Properties predicted by machine learning (not calculations):

Zn2Ge (P4/mmm, No. 123) was studied in ML-DFT-r2SCAN, where its imaginary part of the interband dielectric function at 1 eV equals 18.4.
Rb2RaP2O7 (C2/c, No. 15) was studied in ML-r2SCAN shifted to the HSE06 gap, where its long-wavelength birefringence equals 0.0158.
Sr2LaPd2 (P4/mbm, No. 127) was studied in ML-DFT-r2SCAN, where its ε″(633 nm) equals 14.6.
KAgTiSe3 (P2_1/m, No. 11) was studied in ML-r2SCAN+rVV10, where its cohesion energy calculated with SO coupling equals 3.89 eV/atom.
Within ML-DFT-r2SCAN, BaSr5ZnIn4Cu (P63/mmc) is found to have a calculated density of 4.86 g/cc.
ZrTa3AlB4 (R3m, No. 160) was studied in ML-DFT-r2SCAN, where its universal elastic anisotropy index equals 0.215.
LiMn2AlV2F13 (C2/c, No. 15) was studied in ML-r2SCAN+U, where its J_s equals 0.173 T.
WSeS (Pnma, No. 62) (T/K = 300) was studied in ML-DFT-r2SCAN, where its κ_lat (grain size 100 nm) equals 17.0 W m-1 K-1.